Provenance: each value below was estimated by a machine-learned model emulating the named method, and none was calculated or measured. Some random noise has been added.

If you need the separation energy per unit area (after relaxation, impurity kept on the side that minimizes the energy) for the TiN(001)-on-W5Si3-type Mo5Si3(101) interface carrying Cl at 13.5 atoms per nm² (remark: this method has passed no lab check, and failed one on pairs that react), ML-predicted r2SCAN+rVV10 gives 2.6 J/m².
Our ML-predicted r2SCAN+rVV10 estimate of the interfacial work of separation for rock salt-type HfC(110) covered first with an amount of Cl equivalent to 0.75 ML and then with Al(001) (remark: this method has passed no lab check, and failed one on pairs that react) is 1.09 J/m².
The value we adopt for the ML-predicted r2SCAN+rVV10 interfacial work of separation of Cu(001) on valentinite-type Sb2O3(100) with 0.81 ML of S trapped beneath the film (remark: this method failed a lab check: a work of adhesion's change between two substrates) is 0.5 J/m2.
The short answer is that the ML-predicted r2SCAN+rVV10 relaxed separation work (lower of the values for leaving the impurity on the film or on the substrate) for SrMoO4(112) (scheelite structure) covered first with F at 1.00 monolayer coverage and then with Pt(001) (remark: this method failed a lab check: a work of adhesion's change between two substrates) is 1.1 J/m2.
The predicted work of separation (relaxed separated slabs minus the joined interface, per unit area, with the impurity on its preferred side) for the Ta(110)/HfO2(110) (polar orthorhombic hafnia structure) interface with B at 0.56 monolayer coverage (remark: not checked against measurements), using ML-predicted r2SCAN, is about 1.66 J/m2.
In ML-predicted r2SCAN+rVV10, the relaxed separation work (lower of the values for leaving the impurity on the film or on the substrate) associated with K(110) on Ta-ended TaN(0001) (tungsten carbide structure) with 6.7 atoms of Si per square nanometre where the two meet (remark: this method has passed no lab check, and failed one on pairs that react) is 1.3 J/m2.
For the work of separation of Sc(0001) on Si2N2O(110) (sinoite structure) with a sheet density of 3.0e14 Cr atoms per cm² trapped beneath the film (remark: this method failed its lab check), ML-predicted r2SCAN+rVV10 yields about 2.5 J/m2.
Next is a layer of Sn(100) on a substrate of V-ended cubic perovskite-type SrVO3(001) with C at 2.7 atoms per nm² sandwiched between them (remark: not checked against measurements), where ML-predicted r2SCAN puts the work of separation (relaxed, with the impurity staying on whichever surface gives the lower energy) at 0.3 J/m2.
